Calculated results with some random noise added

crystal; symmetry; case; method; remark; result
HZO; Pc; F atom occupying an O lattice site paired with a La atom occupying a Hf lattice site, an ordered alloy; approximate HSE06; the host may rearrange around F_O–La_Hf(+2); (+2/+1) defect level above the top of the valence band 0.3 eV
monoclinic hafnium dioxide; -; Al atom occupying a Hf lattice site; approximate HSE06; -; (0/-1) defect level above the top of the valence band 0.45 eV
α-aluminium oxide; -; N atom occupying an O lattice site paired with a Zn atom occupying an Al lattice site; approximate HSE06; -; (0/-1) defect level above the top of the valence band 1.88 eV
4H-silicon carbide; -; silicon divacancy; approximate HSE06; "v_Si–v_Si(-2) can rearrange into a lower defect; v_Si–v_Si(-3) can rearrange into a lower defect; the host may rearrange around v_Si–v_Si(-3)"; (-2/-3) defect level above the top of the valence band 2.7 eV